Task: estimate the ML-DFT-r2SCAN result for FeSrOP in P2_1/m.
Answer: hydrostatic bulk modulus 58 GPa

Q: What does ML-r²SCAN+U give for Cu6Al7GeO15(OH) in Pm?
A: The hydrostatic bulk modulus is 157 GPa.

Q: What does ML-r²SCAN+U give for CaGeMoO5 in C2/c?
A: The hydrostatic bulk modulus is 112 GPa.

Q: What does ML-DFT-r2SCAN give for BiCrO4F in C2/m?
A: The hydrostatic bulk modulus is 47 GPa.

Task: estimate the ML-DFT-r2SCAN result for AlZnSeO6 in P4_2nm.
Answer: hydrostatic bulk modulus 192 GPa

Task: estimate the ML-r²SCAN+rVV10 result for AlO4N in Pbca.
Answer: hydrostatic bulk modulus 40 GPa

Task: estimate the ML-DFT-r2SCAN result for indium oxide (In3O) in R-3c.
Answer: hydrostatic bulk modulus 48 GPa

Q: What does ML-DFT-r2SCAN give for lithium platinum germanide (Li2Pt3Ge) in P4_332?
A: The hydrostatic bulk modulus is 141 GPa.

Task: estimate the ML-DFT-r2SCAN result for Ti3Zn in R-3m.
Answer: hydrostatic bulk modulus 112 GPa

Task: estimate the ML-DFT-r2SCAN result for Ca3NiGa2 in Pnma.
Answer: hydrostatic bulk modulus 38 GPa

Task: estimate the ML-DFT-r2SCAN result for Ba3V4Ag3 intermetallic in P-1.
Answer: hydrostatic bulk modulus 31 GPa

Q: What does ML-DFT-r2SCAN give for Y2FeNiZn4 intermetallic in Amm2?
A: The hydrostatic bulk modulus is 85 GPa.

Task: estimate the ML-DFT-r2SCAN result for Sr10La6P6Au3O9 in C2/m.
Answer: hydrostatic bulk modulus 71 GPa

Task: estimate the ML-DFT-r2SCAN result for ScMg2Co9 intermetallic in P4/mmm.
Answer: hydrostatic bulk modulus 136 GPa

Q: What does ML-r²SCAN+U give for Fe5TaP6O24 in P1?
A: The hydrostatic bulk modulus is 134 GPa.

Q: What does ML-DFT-r2SCAN give for ZrSr7Si6O21 in R-3?
A: The hydrostatic bulk modulus is 85 GPa.

Q: What does ML-DFT-r2SCAN give for Mg4Y2Si9Ge2 in Pm-3m?
A: The hydrostatic bulk modulus is 76 GPa.

Q: What does ML-r²SCAN+U give for AgOF3 in P212121?
A: The hydrostatic bulk modulus is 19 GPa.

Task: estimate the ML-DFT-r2SCAN result for PdCuSb4 in P21/c.
Answer: hydrostatic bulk modulus 85 GPa

Q: What does ML-DFT-r2SCAN give for Pt9Ir2Ni3InV in Cmce?
A: The hydrostatic bulk modulus is 247 GPa.

Q: What does ML-r²SCAN+rVV10 give for Ga8As7P in F-43m?
A: The hydrostatic bulk modulus is 74 GPa.

Task: estimate the ML-DFT-r2SCAN result for Mn3NbAl4 intermetallic in P4/mmm.
Answer: hydrostatic bulk modulus 110 GPa

Task: estimate the ML-DFT-r2SCAN result for Sr4Zn8Si3Ge3Au2 in P2/m.
Answer: hydrostatic bulk modulus 70 GPa

Q: What does ML-r²SCAN+U+rVV10 give for InSm3F12 in P6_3/m?
A: The hydrostatic bulk modulus is 96 GPa.

Q: What does ML-DFT-r2SCAN give for La2PdAl4Ga3 in P-4m2?
A: The hydrostatic bulk modulus is 82 GPa.

Task: estimate the ML-DFT-r2SCAN result for Ba4PrCa4 intermetallic in I4/mmm.
Answer: hydrostatic bulk modulus 12 GPa

Task: estimate the ML-r²SCAN+rVV10 result for C8H6CdCl2P4 in Cmcm.
Answer: hydrostatic bulk modulus 20 GPa

Task: estimate the ML-DFT-r2SCAN result for beryllium hafnium fluoride (Be2HfF8) in I4_1/acd.
Answer: hydrostatic bulk modulus 82 GPa

Q: What does ML-DFT-r2SCAN give for Ni7CuCo16Zr14Ca2 in Immm?
A: The hydrostatic bulk modulus is 124 GPa.

Q: What does ML-DFT-r2SCAN give for CrIn6 intermetallic in Fm-3m?
A: The hydrostatic bulk modulus is 48 GPa.

Task: estimate the ML-DFT-r2SCAN result for Dy6Zn23 intermetallic in Fm-3m.
Answer: hydrostatic bulk modulus 86 GPa

Q: What does ML-r²SCAN+U give for MoSi2O6 in C2/c?
A: The hydrostatic bulk modulus is 109 GPa.